Every entry in this file is a machine-learned estimate of what the listed functional would return, not a calculated or measured result. Some random noise has been added.

For a system consisting of the Au(001)/MoB2(10-14) (rhombohedral MoB2 structure) stack with N at a dose of 8.6e14 cm^-2 between the layers (remark: this method has passed no lab check, and failed one on pairs that react), the ML-r2SCAN+rVV10 relaxed work of separation is 1.09 J/m2.
For reference, the ML-r2SCAN+rVV10 work of separation (relaxed separated slabs minus the joined interface, per unit area, with the impurity on its preferred side) for rock salt-type LiCl(110) coated with TiAl(101), with Al impurities at 1.3e15 cm⁻² at the boundary (remark: this method failed a lab check: a work of adhesion's change between two substrates) is 0.5 J/m².
Using ML-HSE06, we find that the association energy (energy released on pairing, with all species neutral) for one Sn atom in place of a host Si atom next to Hf substituting for Si in 4H-SiC is 0.4 eV.
Using ML-r2SCAN, we find that the relaxed separation work for the Os(0001)/ZrO2-ended BaZrO3(001) (cubic perovskite structure) boundary decorated with 9.5 N atoms per square nanometre (remark: not checked against measurements) is 0.8 J/m².
In the case of the Se_Si substitutional defect sitting between the NbC (rock salt) film and the Si(001) surface (remark: an idealized interface), the best-site segregation energy from ML-r2SCAN is -1.80 eV.
ML-HSE06 puts the stepwise interstitial binding energy for Si (Fd-3m) containing an interstitial Cl atom attached to the vacancy-centred BV cluster (remark: all defects neutral) at about 4.48 eV.
Going by ML-r2SCAN, the interfacial work of separation (both surfaces relaxed, impurity retained by the one that binds it more strongly) for a film of W(110) on monazite-type LaPO4(010) with 9.3 atoms of Cl per square nanometre at the interface (remark: not checked against measurements) should be 0.0 J/m2.
Here the segregation energy for the amorphous SiO2/Si(001) heterointerface hosting Zn on a host lattice site (remark: an idealized interface; a learned potential made the glass) is given by ML-r2SCAN as -0.4 eV.
The short answer is that the ML-r2SCAN work of adhesion (energy per area to part the interface into relaxed surfaces, leaving the impurity where the energy is lower) for an overlayer of Cu3Au(111) on rutile-type IrO2(101) with 3.1e14 atoms/cm² of H at the buried interface (remark: not checked against measurements) is 1.8 J/m².
The ML-HSE06 prediction for the complex binding energy (sum of the two neutral formation energies minus that of the neutral pair) of the nearest-neighbour pair of substitutional Zn on the B site and one O atom in place of a host As atom in zinc-blende BAs is 3.0 eV.
Using ML-HSE06, we find that the pair stabilization energy (energy saved by combining two neutral defects into a neutral complex) for Ca substituting for Ge and O at a site normally held by Si on neighbouring sites in SiGe (F-43m) is 3.68 eV.
